Estimates, from a fitted model

Columns: ML-estimated electron effective mass m_e* [m₀]; ML-estimated compression modulus [gigapascals]
Rb4SrPb3O9, 0.445, 58
NaCdP (P63/mmc), 0.098, 43.5
Si0.76Ge0.24, 0.307, 91
Yb2Te3, 0.52, 48.1
Cd0.8Hg0.2In2S4, 0.149, 77
Ga3SbTe3, 0.323, 36.8